ML-DFT (r2SCAN) predicts that the (01-12) surface of SrCu2GeSe4 (P3221) has an IP of 4.98 eV.
ML-r2SCAN+rVV10 gives the (011) surface of Ca3Ga6Se8S4 (Cccm) an IP of 6.17 eV.